* Sr2PdGa3 in Pmm2, no. 25: ML-r2SCAN shear modulus 24.8 GPa
* MgHg2Cd2Te5 in I-4m2, (1110) surface, from the bulk band edges: ML-r²SCAN+rVV10 ionization potential 5.36 eV
* Ba3Ge2B6O16 in P-1, no. 2, (011) surface, from the bulk band edges: ML-HSE06 ionization potential 7.46 eV
* C8H18N3OV in P-1, no. 2: ML-HSE06 predicted band gap 3.73 eV
* TiNi2O4 in P4_2/mbc, no. 135, neutral Ni vacancy, Ni-rich regime: ML-r2SCAN formation energy 3.55 eV
* monolayer BiOCl on 1T-TaS2: ML-r²SCAN+rVV10 with HSE06 band edges (remark: this method failed a lab check) electron barrier 0.62 eV
* ML ZrNCl contacted by TiS2: ML-r²SCAN+rVV10 with HSE06 band edges (remark: this method failed a lab check) electron barrier 1.37 eV
* MgMo3S4 in P1, no. 1: ML-r²SCAN and r²SCAN+rVV10 electronic permittivity 11.8
* non-crystalline La0.81Zr0.19Ox: ML-r²SCAN+rVV10 (remark: a learned potential made the glass) formation energy -3.69 eV/atom
* AlAs1−xPx (x = 0.9375)/Al0.4375Ga0.5625As0.3125P0.6875 heterojunction (substrate: Sn(110)): ML-HSE06+SOC (remark: this method failed a lab check) electron barrier from the first layer into the second 0.01 eV
* SrY2F8 in C2/m, no. 12: ML-r²SCAN0 (remark: without LO-TO splitting) highest zone-center phonon 482 cm-1
* TiGe in Pnma, no. 62: ML-r²SCAN+rVV10 bulk modulus 138 GPa
* amorphous Ge28As20Se28Te24: an ML model of a learned potential density 4.73 g/cm³
* Na3P(10-10) on top of cubic TaN(100), lattice match 2: ML-r²SCAN+rVV10 (remark: this method failed a lab check) work of separation 0.74 J/m²
* non-crystalline Se0.51S0.34Si0.09Sb0.06: an ML model of a learned potential density 3.30 g/cm³
* monolayer SnO on Al(111): ML-r²SCAN+rVV10 unrelaxed work of separation 0.46 J/m²